These calculated values have been blurred a little, so none is exact.

The entry for vanadium migration by the interstitial mechanism in SiO2 (P3221, α-quartz, charge +2, unpaired electrons: 3) records the approximate r²SCAN upper bound on the migration barrier (in all three dimensions) as 1.61 eV.
The electron barrier from the lower sheet into the upper obtained with approximate r²SCAN+rVV10 with HSE06 band edges for a bilayer with HfS3 on top of MoSi2N4 is -0.90 eV.
With approximate HSE06, the transition level below conduction band (-1/-2) for the V_O–V_O center in sinoite (disilicon dinitride oxide) is about 0.5 eV.
The approximate r²SCAN data give the solute-vacancy binding energy (positive if they attract) for vacancy-assisted diffusion of substitutional niobium on ruthenium sites in hcp ruthenium as 0.22 eV.
In the approximate PBE0 description of Al on Hf's site next to Al on Hf's site in monoclinic HfO2 (P21/c), the binding energy (positive if they attract) (Al_Hf(0) + Al_Hf(0) → Al_Hf–Al_Hf(0)) is about 1.53 eV.
According to approximate r²SCAN, the shift of the band offsets (In0.25Ga0.75As less GaAs) for Bi_As at the In0.25Ga0.75As/GaAs(001) interface (0.78×10¹⁴ per cm²) equals 0.01 eV.
The approximate r²SCAN result for the segregation energy at the deepest site of the Ru host with Co solute at T = 700 K is about -0.86 eV.
The value we adopt for the approximate r²SCAN segregation energy per defect of the Mo Σ5(210) GB with interstitial O (site 1), interstitial S (site 2) and a vacancy (expanded site) in a 2× supercell is about -1.92 eV.
Density functional theory with approximate r²SCAN puts the transition level above valence band (-3/-4) for the Ge_Al–Mg_Al center in alpha-alumina (remark: some electrons of Ge_Al–Mg_Al(-3) may be the host's own; some electrons of Ge_Al–Mg_Al(-4) may be the host's own) at about 7.2 eV.
What does approximate HSE06 give for the segregation energy (from the interior of Si) of interstitial hydrogen at the interface of germanium grown on (001)-oriented silicon (1.69×10¹⁴ per cm²)? about -0.01 eV.
When the Mg_Ga–V_Ga center in cubic gallium arsenide (remark: Mg_Ga–v_Ga can rearrange into a lower defect) is treated with approximate HSE06, the transition level below conduction band (-3/-4) is 0.22 eV.
Using approximate HSE06, we find that the transition level above valence band (-1/-2) for the V_W–H_i center in 2H-tungsten diselenide is 0.9 eV.
Approximate HSE06 puts the binding energy (positive if they attract) (Fermi level at mid-gap) for the Sb_Sn–Zn_Sn center in rutile tin dioxide (No. 136) at 1.17 eV.
For a Li contact to ZnO (10-10) (remark: this method failed its lab check), the hole barrier expected from approximate r²SCAN with HSE06 band edges is about 3.14 eV.
Result for Al in place of Ga or In at the interface of In0.25Ga0.75As on GaAs(001) (1.56×10¹⁴ per cm²), approximate r²SCAN level, shift of the band offsets (In0.25Ga0.75As less GaAs): about -0.01 eV.
The approximate HSE06 binding energy (positive if they attract) (between neutral defects) for the Re_W–V_W center in 2H-tungsten disulfide (No. 194) (remark: the donor level of Re_W is probably too deep) is 1.40 eV.
The value we adopt for the approximate r²SCAN migration barrier (in all three dimensions) of Ar migration by the interstitial mechanism in Y2O3 (Ia-3, bixbyite, charge 0) is about 1.90 eV.
